According to ML-HSE06, a MgZnSe₂(112̄0) slab (space group R3m) (from the bulk band edges) has an electron affinity of 3.8 eV. At the ML-r²SCAN level, Y₂CoNi₂ (space group Immm) shows a sunlight absorbed by an opaque piece of 41 %.